Machine-learning estimates, not calculations

According to ML-r2SCAN+rVV10, hexagonal NbN(10-11)/orthorhombic LaRh(010) has a work of separation of 2.33 J/m².

According to ML-r2SCAN+rVV10, P4/mmm FeNi(100) on Cmcm Fe3Al2Si4(001) has a work of separation of 4.23 J/m².

According to ML-r2SCAN+rVV10, orthorhombic GeAsSe(001)/cubic CaO(100) has a work of separation of 0.35 J/m².

According to ML-r2SCAN+rVV10, cubic Ca(111)/hexagonal Zr$_{5}$Si$_{3}$(0001) has a work of separation of 1.81 J/m².

According to ML-r2SCAN+rVV10, hexagonal LaGa$_{2}$(10-11)/tetragonal AlInAs$_{2}$(112) [zincblende (110)] (remark: this method failed a lab check: work of separation) has a work of separation of 1.36 J/m².

At the ML-r2SCAN+rVV10 level, cubic V$_{3}$Si(110)/cubic antiperovskite Ca$_{3}$PN(110) (remark: this method failed a lab check: work of separation) shows a work of separation of 2.69 J/m².

According to ML-r2SCAN+rVV10, hexagonal PtSn(10-10)/hexagonal Be(10-11) has a work of separation of 1.96 J/m².

According to ML-r2SCAN+rVV10, bcc Mo(110)/orthorhombic Pb$_{2}$OClF(111) (remark: this method failed a lab check: work of separation) has a work of separation of 1.56 J/m².

At the ML-r2SCAN+rVV10 level, zircon-type TbPO$_{4}$(100)/trigonal CaMg$_{2}$N$_{2}$(0001) shows a work of separation of 1.03 J/m².

At the ML-r2SCAN+rVV10 level, P63/mmc TlInS2(0001) on P63/mmc InSe(0001) shows a work of separation of 0.22 J/m².

At the ML-r2SCAN+rVV10 level, hcp Er(0001)/cubic Rb$_{2}$O(100) (remark: this method failed a lab check: work of separation) shows a work of separation of 0.31 J/m².

According to ML-r2SCAN+rVV10, Pm-3m AuZn(110) on P4/nmm BiOI(001) (remark: this method failed a lab check: work of separation) has a work of separation of 0.35 J/m².

According to ML-r2SCAN+rVV10, cubic SrTl(111)/Chevrel-phase Mo$_{3}$Te$_{4}$(10-11) has a work of separation of 1.47 J/m².

At the ML-r2SCAN+rVV10 level, tetragonal BaNb$_{7}$O$_{9}$(001)/emplectite BiCuS$_{2}$(001) (remark: this method failed a lab check: work of separation) shows a work of separation of 0.98 J/m².

At the ML-r2SCAN+rVV10 level, α-MoGe$_{2}$(100)/cubic CeO$_{2}$(111) (remark: this method failed a lab check: work of separation) shows a work of separation of 1.16 J/m².

According to ML-r2SCAN+rVV10, B2 VTc(110)/orthorhombic Hf$_{3}$AlN(001) has a work of separation of 4.28 J/m².

According to ML-r2SCAN+rVV10, monoclinic Sr$_{2}$B$_{2}$O$_{5}$(001)/monoclinic HgCdO$_{2}$(11-1) has a work of separation of 0.77 J/m².

At the ML-r2SCAN+rVV10 level, tetragonal Mn$_{2}$Au(103)/tetragonal NbAs(101) shows a work of separation of 2.8 J/m².

According to ML-r2SCAN+rVV10, cubic SiC$_{2}$N$_{4}$(110)/cubic InSb(110) has a work of separation of 0.38 J/m².

At the ML-r2SCAN+rVV10 level, cubic ScSb(100)/tetragonal RbN$_{3}$(001) (remark: this method failed a lab check: work of separation) shows a work of separation of 0.49 J/m².

According to ML-r2SCAN+rVV10, stannite Cu$_{2}$CdGeTe$_{4}$(001)/cubic BaO(100) has a work of separation of 0.45 J/m².

At the ML-r2SCAN+rVV10 level, orthorhombic LaInO$_{3}$(100)/cubic GeTe(110) shows a work of separation of 1.05 J/m².

At the ML-r2SCAN+rVV10 level, hexagonal MoSe$_{2}$(0001)/β-PbF$_{2}$(111) shows a work of separation of 0.26 J/m².

According to ML-r2SCAN+rVV10, trigonal BaMg$_{2}$Sb$_{2}$(0001)/trigonal SiO$_{2}$(10-10) has a work of separation of 1.96 J/m².